Estimates, from a fitted model

# ML-estimated volume modulus [GPa]; ML-estimated coefficient of thermal conductivity [W/(cm K)]; ML-estimated volume per atom [Å³ per atom]; ML-estimated shear modulus [GPa]
B25 Ho2 (P-4n2, #118): 220 0.74 8.1 190
Mn2 N1: 144 0.105 10.3 90
Ho2 Mo3 Na16 O20: 66 0.0188 12.6 37
Tl₁.₉Cd₀.₁Cu₂O₇: 101 0.0327 12.6 37
As2 Be1 (P2₁/c, #14): 70 0.190 19.1 48
Er1 Mg3: 45.2 0.437 24 28
O1 P1 Yb1: 119 0.0344 15.5 50
Bi2 Rb4 Zn1: 13.2 0.0080 46 5.5
Lu₀.₉₈Sb₀.₀₂VO₄: 146 0.075 12.8 56
Ni₃O₀.₁C₀.₉ (Pnma, #62): 211 0.181 9.8 69
As1 Rh1 Yb1: 121 0.057 17.8 47
Sr0.2Ca0.8Br2O6 (Pa-3): 31.8 0.0170 15.5 17
Ni1 O6 Os1 Sr2: 163 0.0234 12.1 47
Ni1 O6 Se1 Sr2: 133 0.0251 12.0 48
Cr2 Nb1 O8 V1: 118 0.0381 11.6 77
Al2 O1 Te2 (F-43m, #216): 23.9 0.0237 27 16